Surrogate-model predictions

[surrogate r2SCAN] HfO2, -6 state of Cd(Hf) diffusing via V(Hf), monoclinic: rate-limiting migration barrier = 2.42 eV
[ML-HSE06] Al2O3 (space group R-3c), Al-site Ag with an adjacent Al vacancy in charge state -5, corundum: activation energy for migration = 2.29 eV
[ML-r2SCAN] ZnTe (space group F-43m), interstitially diffusing Mo in charge state 0, zinc-blende: migration energy = 0.98 eV
[ML-predicted r2SCAN] BAs (space group F-43m), interstitial La diffusion, zinc-blende, charge +3: migration barrier = 2.11 eV
[ML-predicted r2SCAN] ZrO2 (space group P21/c), migration of interstitial antimony, monoclinic, charge +1: long-range migration barrier = 2.24 eV
[surrogate r2SCAN] LiTaO3 (space group R3c), N hopping via vacancies, rhombohedral, on O's site, paired with a vacancy of O, charge -1: migration barrier = 3.24 eV
[ML-estimated HSE06] YF3, interstitial Cr atoms in the +1 charge state, orthorhombic: migration barrier = 1.34 eV
[ML-r2SCAN] ZnSe (space group F-43m), Sn in interstitial configuration carrying total charge 0, zinc-blende: migration barrier = 0.72 eV
[ML-estimated r2SCAN] Al (space group Fm-3m), vacancy-assisted P on Al sites (with V_Al), fcc: kinetic barrier to long-range diffusion = 0.95 eV
[ML-estimated r2SCAN] wurtzite ZnO, 0 state of interstitial Sn atoms: migration barrier = 0.94 eV
[ML-estimated r2SCAN] germanium, -1 state of Ge-site Co with an adjacent Ge vacancy: activation energy for migration = 1.11 eV
[ML-HSE06] hafnon, HfSiO4, diffusing Se interstitials carrying total charge +2: kinetic barrier to long-range diffusion = 1.16 eV
[estimated r2SCAN] SiC, Si-site Ti with an adjacent Si vacancy [-1], 3C: migration barrier = 4.02 eV
[surrogate r2SCAN] fcc Au, substitutional Ga on the Au sublattice diffusing with a Au vacancy: migration barrier = 0.42 eV
[ML-estimated r2SCAN] SiGe (space group F-43m), interstitial niobium diffusion, ordered zinc-blende, charge +3: migration energy = 1.66 eV
[ML-estimated r2SCAN] GaAs (space group F-43m), -2 state of S on interstitial sites, zinc-blende: kinetic barrier to long-range diffusion = 1.1 eV
[ML-r2SCAN] BeO (space group P63mc), Sr(Be) diffusing via V(Be) in the -2 charge state, wurtzite: hopping barrier for long-range diffusion = 2.52 eV
[ML-estimated HSE06] InP, In-site Mo with an adjacent In vacancy with charge -2, zinc-blende: migration barrier = 2.07 eV
[ML-r2SCAN] SnO2 (space group P42/mnm), Fe migration by the interstitial mechanism, rutile, charge +3: diffusion barrier = 0.64 eV
[surrogate r2SCAN] ZrSiO4, -2 state of vacancy-assisted S on O sites (with V_O), zircon-type: energy barrier for diffusion (excluding formation) = 4.23 eV
[ML-estimated r2SCAN] ZnS (space group F-43m), Re substituting Zn and migrating via a Zn vacancy with charge +1, zinc-blende: migration enthalpy = 1.93 eV
[estimated r2SCAN] GeO2, -3 state of the Nb_Ge–V_Ge complex, rutile: migration barrier = 3.26 eV
[estimated HSE06] InGaAs2 (space group P-4m2), Fe migration by the interstitial mechanism, ordered zinc-blende, charge +3: hopping barrier for long-range diffusion = 0.86 eV
[ML-predicted HSE06] Cu2O, As interstitial carrying total charge -1, cuprite: activation energy for migration = 0.67 eV
[ML-estimated HSE06] CaF2 (space group Fm-3m), Mo in interstitial configuration with charge +4, fluorite-type: rate-limiting migration barrier = 2.51 eV
[estimated r2SCAN] Ga2O3 (space group C2/m), As_O–V_O pair with charge -1, β-phase: migration barrier = 3.71 eV
[surrogate HSE06] LaAlO3 (space group R-3c), Mn_int in the +2 charge state, rhombohedral: long-range migration barrier = 1.42 eV
[surrogate r2SCAN] GaSb, substitutional Ti on the Ga sublattice diffusing with a Ga vacancy, q = 0, zinc-blende: hopping barrier for long-range diffusion = 1.67 eV
[ML-predicted HSE06] Y2O3, Sr substituting Y and migrating via a Y vacancy in the -4 charge state, bixbyite: diffusion barrier = 2.58 eV
[surrogate r2SCAN] La2O3, Br on interstitial sites in the -1 charge state, hexagonal: migration barrier = 0.9 eV
[ML-predicted HSE06] Si2N2O (space group Cmc21), interstitial Ru diffusion, orthorhombic, charge +2: migration barrier = 0.88 eV
[ML-r2SCAN] zinc-blende CdTe, F_Te-V_Te pair, q = +3: activation energy for migration = 1.15 eV